Surrogate-model predictions

* polar orthorhombic HfO2, Se substituting for O in the first coordination shell of Sr on the Hf sublattice: ML-HSE06 binding energy (positive if they attract) (between neutral defects) 2.57 eV